Properties predicted by machine learning for possibly hypothetical materials (not simulated directly).

ML-RPBE run on Hg3Se2S (Cc, no. 9), (010) face finished: E_ad of H using RPBE = 0.61 eV
ML-r²SCAN+rVV10 run on cubic gold(110) on cubic indium antimonide (110) (remark: this method failed a lab check) finished: separation work = 1.48 J m⁻²
ML-r²SCAN+rVV10 run on Sc2Bi6Pb5S17 (Ima2, no. 46) (remark: without LO-TO splitting) finished: highest-frequency Γ mode without LO–TO splitting = 334 1/cm
ML-r2SCAN meta-GGA run on crystalline NbPt/a-HfO2 gate stack, with 2 O/nm² at the interface (remark: a learned potential made the glass; this method failed a lab check) finished: Φ_m,eff = 4.28 eV
ML-r²SCAN with HSE06 band edges run on scandium monogermanide/H-terminated diamond(111) metal-semiconductor junction (remark: this method failed a lab check) finished: n-type Schottky barrier height = 4.43 eV
ML-r2SCAN meta-GGA run on Ge (Im-3m), dilute Y solute finished: heat of solution ΔH_sol from the pure element = -0.46 eV
ML-r²SCAN+rVV10 run on a-Ta–Ti–Sr–O (20.2 at.% Ta, 7.5 at.% Ti, 3.4 at.% Sr and 68.9 at.% O) (remark: a learned potential made the glass) finished: energy of formation from the elements = -3.14 eV atom⁻¹
ML-r2SCAN meta-GGA run on ordered Sn0.25Ge0.25Si0.5 (Pna21, no. 33), (320) face finished: surface energy per unit area = 1.06 J m⁻²